| compound | space group | functional | resistivity ρ at 300 K [μΩ-cm] |
|---|---|---|---|
| Sc$_{9}$Sn$_{3}$HgTe$_{7}$ | No. 6 | ML-r2SCAN | 48 |
| Ti$_{4}$TaCN$_{4}$ | No. 139 | ML-r2SCAN | 21.6 |